# Properties predicted by machine learning for known or invented materials (not first-principles results)

1. monolayer GaS on As(01-12): ML-r²SCAN+rVV10 with HSE06 band edges (remark: this method failed a lab check) electron barrier 0.88 eV
2. Ti(0001)–single-layer InSe interface: ML-r²SCAN+rVV10 with HSE06 band edges (remark: this method failed a lab check) electron barrier 0.99 eV
3. NiSi$_2$(110)–single-layer antimonene interface: ML-r²SCAN+rVV10 with HSE06 band edges (remark: this method failed a lab check) electron barrier 0.77 eV
4. Ti$_2$CCl$_2$–single-layer MoSSe (S side down) interface: ML-r²SCAN+rVV10 with HSE06 band edges (remark: this method failed a lab check) electron barrier 0.38 eV
5. RuAl(110)–single-layer HfS$_2$ interface: ML-r²SCAN+rVV10 with HSE06 band edges (remark: this method failed a lab check) electron barrier 0.46 eV
6. monolayer SnO on VS2: ML-r²SCAN+rVV10 with HSE06 band edges (remark: this method failed a lab check) electron barrier 2.99 eV
7. Cd(0001)–single-layer MoSi$_2$N$_4$ interface: ML-r²SCAN+rVV10 with HSE06 band edges (remark: this method failed a lab check) electron barrier 0.08 eV
8. Ag(100)–single-layer MoSe$_2$ interface: ML-r²SCAN+rVV10 with HSE06 band edges (remark: this method failed a lab check) electron barrier 0.53 eV
9. Mo(110)–single-layer MoTe$_2$ interface: ML-r²SCAN+rVV10 with HSE06 band edges (remark: this method failed a lab check) electron barrier 0.65 eV
10. NbN(100)–single-layer α-In$_2$Se$_3$ (tetrahedral In down) interface: ML-r²SCAN+rVV10 with HSE06 band edges (remark: this method failed a lab check) electron barrier 0.00 eV
11. Mo(100)–single-layer BiOCl interface: ML-r²SCAN+rVV10 with HSE06 band edges (remark: this method failed a lab check) electron barrier -0.57 eV
12. monolayer MoSe2 on Cu(111): ML-r²SCAN+rVV10 with HSE06 band edges (remark: this method failed a lab check) electron barrier 0.60 eV
13. monolayer MoSSe (S side down) on HfSiS: ML-r²SCAN+rVV10 with HSE06 band edges (remark: this method failed a lab check) electron barrier 0.48 eV
14. Co(10-10)–single-layer antimonene interface: ML-r²SCAN+rVV10 with HSE06 band edges (remark: this method failed a lab check) electron barrier 0.90 eV
15. Nb(110)–single-layer WS$_2$ interface: ML-r²SCAN+rVV10 with HSE06 band edges (remark: this method failed a lab check) electron barrier 0.78 eV
16. RhTe$_2$–single-layer GeSe interface: ML-r²SCAN+rVV10 with HSE06 band edges (remark: this method failed a lab check) electron barrier 1.54 eV
17. Ti$_3$C$_2$Cl$_2$–single-layer SnO interface: ML-r²SCAN+rVV10 with HSE06 band edges (remark: this method failed a lab check) electron barrier 2.50 eV
18. RhTe$_2$–single-layer MoSSe (Se side down) interface: ML-r²SCAN+rVV10 with HSE06 band edges (remark: this method failed a lab check) electron barrier 1.19 eV
19. WSi$_2$(110)–single-layer PtSe$_2$ interface: ML-r²SCAN+rVV10 with HSE06 band edges (remark: this method failed a lab check) electron barrier 0.91 eV
20. Mo(110)–single-layer HfS$_2$ interface: ML-r²SCAN+rVV10 with HSE06 band edges (remark: this method failed a lab check) electron barrier 0.41 eV
21. VSe$_2$–single-layer TiS$_3$ interface: ML-r²SCAN+rVV10 with HSE06 band edges (remark: this method failed a lab check) electron barrier 0.55 eV
22. monolayer ZrS2 on Au(111): ML-r²SCAN+rVV10 with HSE06 band edges (remark: this method failed a lab check) electron barrier 0.33 eV
23. Pd(100)–single-layer α-In$_2$Se$_3$ (octahedral In down) interface: ML-r²SCAN+rVV10 with HSE06 band edges (remark: this method failed a lab check) electron barrier -0.15 eV
24. Sb(01-12)–single-layer SnSe interface: ML-r²SCAN+rVV10 with HSE06 band edges (remark: this method failed a lab check) electron barrier 0.85 eV
25. Td-MoTe$_2$–single-layer ZrS$_3$ interface: ML-r²SCAN+rVV10 with HSE06 band edges (remark: this method failed a lab check) electron barrier 0.25 eV
26. HfN(100)–single-layer WSe$_2$ interface: ML-r²SCAN+rVV10 with HSE06 band edges (remark: this method failed a lab check) electron barrier 0.42 eV
27. Tl(10-10)–single-layer BiOBr interface: ML-r²SCAN+rVV10 with HSE06 band edges (remark: this method failed a lab check) electron barrier -0.48 eV
28. TiTe$_2$–single-layer SnS interface: ML-r²SCAN+rVV10 with HSE06 band edges (remark: this method failed a lab check) electron barrier 1.72 eV
29. Sn(100)–single-layer TiS$_3$ interface: ML-r²SCAN+rVV10 with HSE06 band edges (remark: this method failed a lab check) electron barrier 0.23 eV
30. monolayer Sb2Te3 on TaN(110): ML-r²SCAN+rVV10 with HSE06 band edges (remark: this method failed a lab check) electron barrier -0.16 eV
31. Pd(111)–single-layer PtS$_2$ interface: ML-r²SCAN+rVV10 with HSE06 band edges (remark: this method failed a lab check) electron barrier 1.26 eV